Values estimated by a neural network for possibly hypothetical materials:

| compound | symmetry | case | functional | remark | E(1−/0) - E_VBM [eV] |
|---|---|---|---|---|---|
| ZrS3 | P21/m | N on S's site | ML-r²SCAN+rVV10 with HSE06 band edges | further charges may be stable | 1.23 |
| Lu2MoO6 | P212121 | niobium substitutional on molybdenum | ML-HSE06 | further charges may be stable | 1.14 |
| silicon disulfide | P21/c | silicon on the sulfur site | ML-HSE06 | further charges may be stable | 2.83 |
| Y4MnN5 | C2/m | manganese vacancy | ML-HSE06 | further charges may be stable | 0.55 |
| ScGaTeO6 | P-31c | lithium substitutional on scandium | ML-r²SCAN with HSE06 band edges | further charges may be stable | 1.32 |
| CuAlGeS4 | I-4 | fluorine substitutional on sulfur | ML-HSE06 | further charges may be stable | 1.55 |
| Ca3AlAs3 | Cmce | arsenic on the aluminum site | ML-DD-RSH-CAM | further charges may be stable | 1.38 |
| ordered Ga0.75Al0.25P | I-42m | germanium substitutional on phosphorus | ML-r²SCAN with HSE06 band edges | further charges may be stable | 0.49 |
| Ag2Sc2Se3S | C2 | sulfur vacancy | ML-DD-RSH-CAM | further charges may be stable | 2.14 |
| orthorhombic silver indium selenide | - | nitrogen substitutional on selenium | ML-HSE06 | further charges may be stable | 0.19 |
| ordered Hf0.5Ti0.5O2 | P-1 | aluminum substitutional on titanium | ML-DD-RSH-CAM | further charges may be stable | 1.90 |
| silica | Cc | carbon substitutional on oxygen | ML-DD-RSH-CAM | further charges may be stable | 7.64 |
| cubic magnesium silicide | - | lithium substitutional on magnesium | ML-r²SCAN with HSE06 band edges | further charges may be stable | 0.01 |
| Ag2BaSnS4 | I-42m | fluorine substitutional on sulfur | ML-HSE06 | further charges may be stable | 0.70 |
| CaMg2Pt3O9 | R-3 | Cl on O's site | ML-HSE06 | further charges may be stable | 2.75 |
| TmAsO4 | I41/amd | interstitial O | ML-HSE06 | further charges may be stable; 4f levels left out | 3.35 |